Estimated by a model fitted to DFT

Compound  Theory  Work of separation [J/m2]
orthorhombic BaZnF$_{4}$(110)/orthorhombic ScAlN$_{2}$(100) [wurtzite (11-20)] interface  ML-r²SCAN+rVV10  1.9